{"compound": "ZnPtCa2N", "space_group": "P21/m, no. 11", "method": "ML-DFT-r2SCAN", "Debye temperature (ΘD) [K]": 271}
{"compound": "In4Mg2Ba", "space_group": "I4/mmm, no. 139", "method": "ML-DFT-r2SCAN", "Debye temperature (ΘD) [K]": 162}
{"compound": "BeSr3O4", "space_group": "Pbcm, no. 57", "method": "ML-DFT-r2SCAN", "Debye temperature (ΘD) [K]": 439}
{"compound": "BaPd5Ag2", "space_group": "Imm2", "method": "ML-DFT-r2SCAN", "Debye temperature (ΘD) [K]": 233}
{"compound": "Rh2Ta9S6", "space_group": "P-62m", "method": "ML-DFT-r2SCAN", "Debye temperature (ΘD) [K]": 288}
{"compound": "Mn3MgS4", "space_group": "Pmn21, no. 31", "method": "ML-r²SCAN+rVV10", "Debye temperature (ΘD) [K]": 286}
{"compound": "Ir7Ni2Zn3Al14La11", "space_group": "Cmcm, no. 63", "method": "ML-DFT-r2SCAN", "Debye temperature (ΘD) [K]": 266}
{"compound": "LaMg2Ni2", "space_group": "C2/m", "method": "ML-DFT-r2SCAN", "Debye temperature (ΘD) [K]": 270}
{"compound": "MgSrO2", "space_group": "R-3m, no. 166", "method": "ML-DFT-r2SCAN", "Debye temperature (ΘD) [K]": 533}
{"compound": "Ru2WSi", "space_group": "P-4m2", "method": "ML-DFT-r2SCAN", "Debye temperature (ΘD) [K]": 454}
{"compound": "Pt2Ni5Zr3Se15S10", "space_group": "Cm, no. 8", "method": "ML-r²SCAN+rVV10", "Debye temperature (ΘD) [K]": 236}
{"compound": "La2O6Se", "space_group": "I41/acd, no. 142", "method": "ML-DFT-r2SCAN", "Debye temperature (ΘD) [K]": 386}
{"compound": "PdSmP2", "space_group": "I4/mmm, no. 139", "method": "ML-DFT-r2SCAN", "Debye temperature (ΘD) [K]": 341}
{"compound": "CaFe2Cl7", "space_group": "P-1", "method": "ML-r²SCAN+U", "Debye temperature (ΘD) [K]": 177}
{"compound": "Na12SbAs2H3O15", "space_group": "Pnma, no. 62", "method": "ML-DFT-r2SCAN", "Debye temperature (ΘD) [K]": 451}
{"compound": "LaCu5Zn7", "space_group": "Imm2", "method": "ML-DFT-r2SCAN", "Debye temperature (ΘD) [K]": 283}
{"compound": "Al5Er3Ca6Te12N", "space_group": "I4/mmm, no. 139", "method": "ML-DFT-r2SCAN", "Debye temperature (ΘD) [K]": 244}
{"compound": "Pt4PrN", "space_group": "P6/mmm, no. 191", "method": "ML-DFT-r2SCAN", "Debye temperature (ΘD) [K]": 268}
{"compound": "ZrLi2Si2O7", "space_group": "P-1, no. 2", "method": "ML-DFT-r2SCAN", "Debye temperature (ΘD) [K]": 589}
{"compound": "Ba2Li3Sn3Pt4", "space_group": "R3m", "method": "ML-DFT-r2SCAN", "Debye temperature (ΘD) [K]": 189}
{"compound": "Al3Ag2NiZrSc2", "space_group": "Amm2, no. 38", "method": "ML-DFT-r2SCAN", "Debye temperature (ΘD) [K]": 364}
{"compound": "LaAg4Pt", "space_group": "Cmc21", "method": "ML-DFT-r2SCAN", "Debye temperature (ΘD) [K]": 197}
{"compound": "In3GaY5", "space_group": "P-62m, no. 189", "method": "ML-DFT-r2SCAN", "Debye temperature (ΘD) [K]": 270}
{"compound": "Pd4MgZr5", "space_group": "P4/mmm, no. 123", "method": "ML-DFT-r2SCAN", "Debye temperature (ΘD) [K]": 247}